# Surrogate-model predictions

* W(110) on GeO2(101) (rutile structure): ML-r²SCAN+rVV10 (remark: this method failed a lab check) work of separation 3.13 J m-2
* In(101) on Ga2O3(01−12) (corundum structure): ML-r²SCAN+rVV10 (remark: this method failed a lab check) work of separation 0.94 J m-2
* Nb (110)/aluminium diboride-type ScB2 (10−11) interface: ML-r²SCAN+rVV10 (remark: this method failed a lab check) work of separation 3.82 J m-2
* CoAl (110)/Ga2O3 (11−20) (corundum type) interface: ML-r²SCAN+rVV10 (remark: this method failed a lab check) work of separation 1.96 J m-2